Provenance: each value below was estimated by a machine-learned model emulating the named method, and none was calculated or measured. Some random noise has been added.

The ML-r2SCAN data give the interface segregation energy for the Zr_i defect at the amorphous In0.9P0.1O1.6/Si(001) interface (remark: an idealized interface; a learned potential made the glass) as -4.0 eV.
At the ML-r2SCAN level, the segregation energy (energy change on moving the dopant from inside the semiconductor to its most stable interface site) for S at an interstitial site located at the SiGe(110)/Hf2Cu (relaxed from COD 1524980) boundary (remark: an idealized interface) is about -1.88 eV.
In this work, the segregation energy (energy change on moving the dopant from inside the semiconductor to its most stable interface site) for Te substituting for Si in the interfacial region of TaV2 (relaxed from COD 1527465)/Si(110) (remark: an idealized interface) at the ML-r2SCAN level is about -2.2 eV.
With ML-r2SCAN, the interfacial segregation energy (energy at the preferred interface site, taking the semiconductor interior as zero) for GdSi on Ge(110) with Be on the Ge sublattice at the interface (remark: an idealized interface) is about -1.2 eV.
Checked the ML-r2SCAN dopant segregation energy for the Sb_Si substitutional defect located at the Si(001)/AuCu boundary (remark: an idealized interface) and got about -0.82 eV.
The ML-r2SCAN number for the segregation energy per dopant atom of In on the Si sublattice at the plane of contact between In (body-centred tetragonal) and SiGe(001) (remark: an idealized interface) is -0.5 eV.
Question: For Zn substituting for Si at the interface of HfMo2 on Si(110) (remark: an idealized interface), what is the interfacial segregation energy (energy at the preferred interface site, taking the semiconductor interior as zero) in ML-r2SCAN? Answer: -1.9 eV.
For the interfacial dopant segregation energy of N on the Ge sublattice at the Ru2Si/Ge(111) interface (remark: an idealized interface), ML-r2SCAN yields about -2.3 eV.
ML-r2SCAN | the Re/Si(001) interface with an interstitial Zr atom (remark: an idealized interface) | energy of segregation (dopant at the optimal interface site minus dopant in the semiconductor) | -4.1 eV
In ML-r2SCAN, the interface segregation energy (lowest-energy interface site minus semiconductor bulk site) associated with the amorphous HfTiO4/Si(001) interface with substitutional Ge (remark: an idealized interface; a learned potential made the glass) is -0.2 eV.
The best-site segregation energy for Sn occupying one Ge site at the Zr (hcp)/Ge(111) interface (remark: an idealized interface), according to ML-r2SCAN, is -0.23 eV.
The value we adopt for the ML-r2SCAN interface segregation energy (referenced to the dopant inside the semiconductor, negative if the best interface site attracts it) of one N atom in place of a host Si atom at the SiGe(110) face beneath a layer of ZrGe (FeB type) (remark: an idealized interface) is -2.83 eV.
